Approximate values from a learned model for real and hypothetical materials

ML-PBEsol+U predicts that CsErO2 (space group P6_3/mmc, no. 194) has an ion-clamped dielectric constant of 4.12.

ML-DFT-HSE06 gives InLu4O15ScSr6 (space group C2, no. 5) an ion-clamped dielectric constant of 3.57.

ML-DFT-HSE06 gives Ga3Li3Rh2S12Si2 (space group C2/m, no. 12) an ion-clamped dielectric constant of 5.92.

ML-DFT-HSE06 predicts that LiO6RuU (space group P-31c, no. 163) has an ion-clamped dielectric constant of 6.12.

ML-DFT-r2SCAN gives HfLaNO2 (space group I2_12_12_1, no. 24) an ion-clamped dielectric constant of 5.87.

ML-r2SCAN+U and HSE06 gives Mn2WO4 (space group P21/c) an ion-clamped dielectric constant of 5.75.

ML-r2SCAN+U predicts that UMoO6 (space group R-3) has an ion-clamped dielectric constant of 6.11.

ML-DFT-r2SCAN predicts that Na8O6Si (space group P6_3/m, no. 176) has an ion-clamped dielectric constant of 2.55.

ML-DFT-HSE06 predicts that Ga8Gd7O24Y (space group P-1, no. 2) has an ion-clamped dielectric constant of 4.12.

ML-DFT-HSE06 gives Fe6VO8 (space group Fm-3m) an ion-clamped dielectric constant of 5.28.

ML-DFT-HSE06 predicts that MgNd2O6Zr (space group P2_1/c, no. 14) has an ion-clamped dielectric constant of 4.06.

ML-DFT-HSE06 predicts that Ca2PaNpO8 (space group P2/m) has an ion-clamped dielectric constant of 4.73.

ML-r2SCAN+U and HSE06 gives O10PtTi2V2 (space group P6_3mc, no. 186) an ion-clamped dielectric constant of 6.26.

ML-DFT-HSE06 gives BaNaO5P (space group P2_1/c, no. 14) an ion-clamped dielectric constant of 2.45.

ML-DFT-HSE06 predicts that FeNaNd2O6 (space group P-1, no. 2) has an ion-clamped dielectric constant of 4.85.

ML-DFT-HSE06 predicts that RaMg5As4 (space group P-3m1) has an ion-clamped dielectric constant of 8.5.